These calculated values have been blurred a little, so none is exact.

Approximate HSE06 predicts the energy to transfer the dopant from the Si0.75Ge0.25 interior to the interface for B in place of Ge or Si at the interface of Si0.75Ge0.25 on Si(110) (1.19×10¹⁴ per cm²) (remark: the alloy is an ordered stand-in) to be about 0.02 eV.
Checked the approximate r2SCAN change in band lineup (Al0.25Ga0.75N minus GaN) for the In-for-Al or In-for-Ga substitution at the heterointerface of Al0.25Ga0.75N on (0001)-oriented GaN (2.85 x 10^14 cm^-2) and got -0.1 eV.
In this work, the metastable (5+/4+) level relative to the valence band maximum for N(O)-H(i) in anatase TiO2 (I41/amd, No. 141) at the approximate HSE06 level is 2.6 eV.
Approximate HSE06 migration barrier in all three dimensions for Br migration by the interstitial mechanism in ZnS (F-43m, zinc-blende, charge +1): about 0.62 eV.
[approximate r2SCAN+rVV10] The ideal work of separation (W_sep) for R-3m HgIn(11-20) on I41/amd YPO4(100) (remark: this method failed a lab check: work of separation) is about 0.42 J m⁻².
Here the ΦBn shift for the P dopant occupying Si site 3 in plane 1 of an amorphous Ni0.50Si0.50 contact to Si (2 Ni and 2 Si nearest neighbors, sample 2) is given by approximate HSE06 (VASP, unrelaxed, k points: 2) as -0.3 eV.
[approximate HSE06] The binding energy Eb (energy cost of separating the pair) for Ga(Zr)[+] + N(O)[5+] -> (Ga(Zr)-N(O))[6+] for Ga(Zr)-N(O) in baddeleyite (ZrO2) (remark: Ga_Zr–N_O(+6) may not be converged; the host may rearrange around Ga_Zr(+1)) is 2.2 eV.
With approximate HSE06, the binding energy Eb (energy cost of separating the pair) for neutral defects for Be on Ga's site next to Hf on Ga's site in β-Ga2O3 (C2/m) is about 3.61 eV.
For WSeS/Mo0.5W0.5Se2 bilayer (remark: this method failed a lab check: barrier for holes), the barrier height for holes going from Mo0.5W0.5Se2 to WSeS expected from approximate r2SCAN+rVV10 with HSE06 band edges is 0.29 eV.
Note on the Sc-for-Ga or Sc-for-In substitution at the heterointerface of In0.5Ga0.5P on (001)-oriented GaAs (0.78 x 10^14 cm^-2): energy to transfer the dopant from the In0.5Ga0.5P interior to the interface with approximate r2SCAN is about 0.19 eV.
Property: Schottky barrier Φp; system: the MoSi2/F-terminated diamond(110) contact (remark: this method failed its lab check); approximate r2SCAN with HSE06 band edges value: 4.0 eV.
In this work, the binding energy Eb (energy cost of separating the pair) for Fermi energy at mid-gap for N on Te's site next to a vacancy of Zn in ZnTe (F-43m) (remark: N_Te–v_Zn can rearrange into a lower defect) at the approximate HSE06 level is about -0.79 eV.
Checked the approximate r2SCAN interstitial site energy in the bulk-like region of Si0.75Ge0.25, referenced to the main interfacial site for N in place of Ge or Si at the interface of Si0.75Ge0.25 on Si(110) (1.19×10¹⁴ per cm²) (remark: another sort of site lies lower; the alloy is an ordered stand-in) and got about -0.22 eV.
System: PtTeS/WSe2 bilayer (remark: unreliable, as it has next to no gap; this method failed a lab check: barrier for holes); functional: approximate r2SCAN+rVV10 with HSE06 band edges; barrier height for holes going from WSe2 to PtTeS: 0.9 eV.
With exchange and correlation described by approximate HSE06, the binding energy Eb (energy cost of separating the pair) for neutral defects for Al on Ga's site next to Zn on Ga's site in beta-Ga2O3 (C2/m) is about 0.09 eV.
In approximate r2SCAN, the energy to transfer the dopant from the In0.5Ga0.5P interior to the interface associated with F as an interstitial at the interface of In0.5Ga0.5P on GaAs(001) (1.56×10¹⁴ per cm²) is -0.28 eV.
For the (+/0) level relative to the valence band maximum for Al(Zn)-N(O) in InGaZnO4 (P2/m, No. 10, ordered alloy), the approximate PBE0 value is 1.4 eV.
